Er on InGaAs₂(110)
functional: ML-r2SCAN meta-GGA
interfacial energy per unit area (γ_int): -3.5 J/m²

Mo6PdRh (space group C2/m)
functional: ML-r2SCAN meta-GGA
remark: without LO-TO splitting
top zone-centre optical mode: 271 1/cm

non-crystalline Ga₂₁Ge₆₀S₁₉ (at.%)
functional: ML-r2SCAN with HSE06's shift
remark: a learned potential made the glass; this method failed a lab check
estimated Tauc band gap: 0.7 eV

β-Al₀.₅In₀.₂₅Ga₁.₂₅O₃–β-Al₁.₅In₀.₅O₃ heterointerface grown on β-In₀.₂₅Ga₁.₇₅O₃(−201)
functional: an ML model of a dielectric-dependent hybrid with spin–orbit coupling
remark: this method failed a lab check
electron barrier from the first layer into the second layer: 0.8 eV

Ce2V2Co5Si7 (space group P63/mmc)
functional: ML-r2SCAN meta-GGA
heat of formation: -0.6 eV atom⁻¹

non-crystalline TeO₂–Y₂O₃ (91.9 mol% TeO₂, 8.1 mol% Y₂O₃)
functional: ML-r2SCAN+rVV10
remark: a learned potential made the glass
formation energy: -1.5 eV atom⁻¹

TaV₂Ge₆ (space group C222)
functional: ML-r2SCAN meta-GGA
plasma frequency: 2.9 eV

Mn₃DySi (space group P4/nmm)
functional: ML-r2SCAN meta-GGA
incompressibility: 80 GPa

Rb₁₆Na₁₆SnO₄₈Te₁₅ (space group P3)
functional: ML-r2SCAN meta-GGA
estimated E_gap: 3.3 eV

amorphous Ge22Sb29Se49
functional: ML-r2SCAN+rVV10
remark: a learned potential made the glass
elastic modulus: 24 GPa

amorphous P66Mg34 oxynitride with 65% N
functional: ML-r2SCAN+rVV10
remark: a learned potential made the glass
elastic modulus: 144 GPa

Ba0.5Ca0.5ZrO3/Ba0.5Pb0.5ZrO3 on La0.5Bi0.5In0.5Y0.5O3(001)
functional: an ML model of a dielectric-dependent hybrid with spin–orbit coupling
remark: this method failed a lab check
hole barrier from the first layer into the second layer: -0.9 eV